Machine-learning estimates for known or invented materials

crystal  space group  theory  distance to the next conduction band of its spin [eV]
KNdCoWO₆  No. 4  ML-r2SCAN+U  0.0